Here, YK2 has an ML-estimated volume per atom of 43.5 Å³.
Property summary for BaV2CoO7: ML-estimated volume per atom, 13.77 Å³.
Parameter used for EuH2S2O8 — ML-estimated atomic volume: 12.03 Å³
For Ba3Sc2F12: ML-estimated volume per atom ≈ 14.51 Å³
Table 1. Selected properties of TiFeSb. ML-estimated volume per atom: 17.4 Å^3
Right, the ML-estimated volume per atom of NaGe2BH2O7 is 11.04 Å³.
The standard ML-estimated volume per atom of LuPt2 is 17.94 Å³.
The ML-estimated volume per atom of PFeH4I2O4 [Pccn, #56] is 15.90 Å³/atom at ambient temperature.
The ML-estimated volume per atom V₀ of MnNiPt0.25Co0.75 takes the value 12.28 Å³.
The ML-estimated volume per atom V₀ associated with Eu2Ni12As7 (P6_3/m, #176) is 13.9 Å³ per atom.
Update: V2Te2S2O13 ML-estimated volume per atom is 12.9 Å³ per atom.
Per our discussion, SnIr3F11 has an ML-estimated atomic volume of 13.85 Å³.